Estimates, from a fitted model

For each compound: ML-estimated highest optical phonon frequency [wavenumbers]; ML-estimated temperature of fusion [K]; ML-estimated total thermal conductivity [W/(m K)]
Ge0.78Sn0.22 is 276 807 8
Hf2SSb2 is 295 1751 4.7
VOF is 623 1745 5.8
K2EuP5O15 is 1245 1116 2.7
praseodymium hafnium oxide PrHfO3 (Pnma, No. 62) is 632 2681 9
strontium lead osmium oxide Sr0.3Pb0.7Os2O6 is 728 1484 4.5
nickel dysprosium sulfide NiDy2S4 is 362 1666 1.5
O11Si4Sr3 is 1088 1789 2.5